Surrogate-model predictions

* rock-salt MgO, nearest-neighbor pair of substitutional I on the O sublattice and a Ge_Mg substitution: surrogate HSE06 (remark: shallow levels aren't counted) E(-1/-3) − E_VBM 6.48 eV
* h-BN (P63/mmc), Sn on B's site next to interstitial vanadium (V, which isn't a vacancy): ML-estimated HSE (remark: shallow levels aren't counted) (+/2+) level relative to the valence band maximum 1.17 eV
* alpha-quartz SiO2 (P3221), vacancy on the Si sublattice immediately neighbouring C at a site normally held by O: ML-HSE06 (remark: shallow levels aren't counted) -1/-2 level relative to the VBM 5.42 eV
* bixbyite Sc2O3, complex of a chlorine atom occupying an oxygen site and a vacant scandium site: ML-HSE06 (remark: shallow levels aren't counted) transition level above valence band (0/-2) 1.85 eV
* diamond (C), La_C-F_i complex: ML-estimated HSE06 (remark: shallow levels aren't counted) thermodynamic 0/-1 level above the valence band 2.85 eV
* wurtzite AlN, nearest-neighbor pair of selenium replacing a nitrogen atom and a P_N substitution: ML-HSE06 (remark: shallow levels aren't counted) thermodynamic charge transition level (+3/+2) from the valence band 0.38 eV
* beta-Ga2O3, S_O substitution paired with a Mn_i interstitial: ML-predicted HSE06 (remark: shallow levels aren't counted) thermodynamic +6/+5 level above the valence band 0.29 eV
* 4H-SiC (P63mc), tin at a carbon site beside arsenic in place of one carbon atom: ML-predicted HSE06 (remark: shallow levels aren't counted) ε(+2/+1) − E_V 0.52 eV
* tetragonal SrTiO3 (I4/mcm), Li on Sr's site next to a vacancy of Sr: ML-estimated HSE06 (remark: shallow levels aren't counted) 0/-1 ionization level above the VBM 0.56 eV
* HfO2 (Pca21), nearest-neighbour configuration of N at an interstitial site and N at a site normally held by O: ML-estimated HSE06 (remark: shallow levels aren't counted) 0/-2 level relative to the VBM 3.2 eV
* Hf0.5Zr0.5O2 in hafnia's polar orthorhombic form, with Hf and Zr in alternate (001) planes, nearest-neighbor pair of an extra, interstitial N atom and a Li_Zr substitution: estimated HSE06 (remark: shallow levels aren't counted) ε(0/-1) referenced to the valence band edge 2.03 eV
* rutile SnO2, 1NN complex of one C atom in place of a host O atom with Ti substituting for Sn: surrogate HSE06 (remark: shallow levels aren't counted) +6/+4 charge-state transition energy above the VBM 1.26 eV
* zinc-blende SiGe, single C interstitial with the Li interstitial as its nearest neighbour, an ordered alloy: ML-estimated HSE06 (remark: shallow levels aren't counted) +1/0 level, VBM-referenced 0.5 eV
* sinoite (Si2N2O), C_N substitutional defect next to one Ti atom in place of a host Si atom: surrogate HSE06 (remark: shallow levels aren't counted) location of ε(0/-1) above the valence band edge 2.36 eV
* α-Al2O3 (R-3c), Be on the Al sublattice next to an interstitial F atom: ML-predicted HSE06 (remark: shallow levels aren't counted) ε(+1/0) − E_V 0.77 eV
* bixbyite In2O3, barium substituting for indium next to substitutional silicon on the indium sublattice: ML-predicted HSE06 (remark: shallow levels aren't counted) +1/0 ionization level above the VBM 0.81 eV
* In0.5Ga0.5As, with In and Ga in alternate (001) planes (the real alloy is mostly random), first-neighbour pair formed by substitutional Ta on the In site and substitutional Si on the Ga site: ML-HSE06 (remark: shallow levels aren't counted) +2/+1 ionization level above the VBM 0.33 eV
* β-Si3N4, vacant Si site next to the Na-on-Si substitution: ML-HSE06 (remark: shallow levels aren't counted) transition level above valence band (0/-1) 1.25 eV
* zinc-blende CdTe, complex of the H_i defect and the O_Te substitutional defect at nearest-neighbour separation: ML-HSE06 (remark: shallow levels aren't counted) transition level above valence band (+1/-1) 1.4 eV
* monoclinic ZrO2, complex of one W atom in place of a host Zr atom and an interstitial F atom at nearest-neighbour separation: estimated HSE06 (remark: shallow levels aren't counted) transition level above valence band (0/-1) 3.81 eV
* rutile GeO2, nearest-neighbor pair of a missing O atom and Sc replacing a Ge atom: surrogate HSE06 (remark: shallow levels aren't counted) +1/-1 thermodynamic level (from VBM) 2.98 eV
* rhombohedral LaAlO3, Na on La's site next to Sn on La's site: ML-predicted HSE06 (remark: shallow levels aren't counted) transition level for +1/0 relative to the VBM 0.36 eV
* silicon, Mn_i-Na_i complex: ML-HSE06 (remark: shallow levels aren't counted) thermodynamic +1/0 level above the valence band 1.06 eV
* 2H-MoS2 (P63/mmc), 1NN complex of one W atom in place of a host Mo atom with Li occupying one Mo site: ML-predicted HSE06 (remark: shallow levels aren't counted) ε(-1/-2) referenced to the valence band edge 0.66 eV
* InGaZnO4 (P2/m), substitutional P on the Ga site next to As on the O sublattice, an ordered alloy: surrogate HSE06 (remark: shallow levels aren't counted) energy of the +7/+5 transition above the valence band top 0.48 eV
* HfSiO4 (I41/amd), Y-on-Hf substitution with Sb at a site normally held by Si as its nearest neighbour: ML-predicted HSE06 (remark: shallow levels aren't counted) transition level above valence band (+1/0) 0.05 eV
* zinc-blende ZnTe, interstitial H atom and a single Si atom replacing Zn on neighbouring sites: surrogate HSE06 (remark: shallow levels aren't counted) transition level above valence band (+3/+1) 0.17 eV
* zinc-blende AlAs (F-43m), complex of the Mn_i defect and substitutional Hf on the Al site at nearest-neighbour separation: ML-estimated HSE06 (remark: shallow levels aren't counted) ε(+3/+2) referenced to the valence band edge 0.07 eV
* wurtzite GaN (P63mc), nearest-neighbor pair of a Si_Ga substitution and Br on the N site: ML-estimated HSE06 (remark: shallow levels aren't counted) energy of the +3/+1 transition above the valence band top 2.22 eV
* wurtzite ZnO, first-neighbour pair formed by Cr at an interstitial site and Li substituting for Zn: estimated HSE06 (remark: shallow levels aren't counted) +2/+1 level relative to the VBM 1.17 eV
* c-BAs, complex of Ga occupying one B site and F substituting for As at nearest-neighbour separation: surrogate HSE06 (remark: shallow levels aren't counted) +2/+1 ionization level above the VBM 0.26 eV
* alpha-Ge, cobalt on the germanium site paired with an extra, interstitial sodium atom: estimated HSE06 (remark: shallow levels aren't counted) ε(+1/0) − E_V 0.13 eV